These calculated values have been blurred a little, so none is exact

approximate DFT-HSE06 run on GeO2 (P42/mnm), Zr migration by the interstitial mechanism, rutile, charge +4 (remark: In r2SCAN a form with the displaced host atom further from the guest, or the host further rearranged, lies up to 0.6 eV below the lowest compact form) finished: migration barrier (in all three dimensions) = 1.95 eV
approximate DFT-HSE06 run on beta-gallium oxide (C2/m), Li–Al complex (LiGa–AlGa) finished: transition level above valence band (0/-1) = 1.06 eV
approximate DFT-HSE06 run on monoclinic hafnium oxide, N–F complex (N_i–F_O) (remark: F_O–N_i can rearrange into a lower defect) finished: transition level above valence band (+4/+3) = 0.82 eV
approximate DFT-r2SCAN run on InP (F-43m), Cu migration by the interstitial mechanism, zinc-blende, charge +1 finished: migration barrier (in all three dimensions) = 0.56 eV
approximate DFT-r2SCAN run on aluminum (Al), He interstitial migration finished: migration barrier (in all three dimensions) = 0.01 eV
approximate DFT-HSE06 run on hexagonal beryllium oxide (BeO) (P6_3mc), Hf interstitial migration, wurtzite, 2+ charge state finished: migration barrier (within the (0 0 1) plane) = 2.11 eV
approximate DFT-r2SCAN run on tetragonal strontium titanate (SrTiO3) (I4/mcm), Cr interstitial migration, tetragonal, 2+ charge state, unpaired electrons: 4 (remark: The search reached its limit of time before it had tried every likely hop, so a lower path is likelier than usual; The lowest form's or the saddle's largest moves, in the smaller cell and then in HSE06, add up to over 0.8 Å, so HSE06's value is less sure) finished: migration barrier (in all three dimensions) = 1.87 eV
approximate DFT-HSE06 run on silicon (Si), S–Au complex (SSi–AuSi) finished: binding energy (positive if they attract) (between neutral defects) = 2.14 eV
approximate DFT-r2SCAN run on trigonal lanthanum oxide (La2O3) (P-3m1), In interstitial migration, hexagonal, 1+ charge state finished: migration barrier (within the (0 0 1) plane) = 0.79 eV
approximate DFT-HSE06 run on rhombohedral lithium tantalate (LiTaO3) (R3c), Pd interstitial migration, rhombohedral, neutral charge state (remark: In r2SCAN a form with the displaced host atom further from the guest, or the host further rearranged, lies up to 0.4 eV below the lowest compact form) finished: migration barrier (within the (0 0 1) plane) = 0.89 eV
approximate DFT-HSE06 run on hafnon (hafnium silicate), P–La complex (PSi–LaHf) finished: binding energy (positive if they attract) (Fermi level at mid-gap) = 0.7 eV
approximate DFT-HSE06 run on bixbyite yttrium oxide, Ge–Ge complex (GeY–GeY) finished: transition level above valence band (0/-2) = 3.78 eV
approximate DFT-HSE06 run on α-alumina (R-3c), Zn–Ga complex (ZnAl–GaAl) finished: binding energy (positive if they attract) (Ga_Al(0) + Zn_Al(+1) → Ga_Al–Zn_Al(+1)) = 0.49 eV
approximate DFT-HSE06 run on baddeleyite (zirconia), vacancy–F complex (VO–FO) finished: binding energy (positive if they attract) (between neutral defects) = 0.49 eV
approximate DFT-HSE06 run on beta-Si3N4 (P63/m), O on N's site next to O on N's site (remark: the host may rearrange around O_N–O_N(-2); the host may rearrange around O_N(-1)) finished: binding energy (positive if they attract) (O_N(-1) + O_N(-1) → O_N–O_N(-2)) = 0.79 eV
approximate DFT-HSE06 run on zinc oxide (ZnO), Sn–Al complex (SnZn–AlZn) finished: transition level above valence band (+3/+1) = 1.51 eV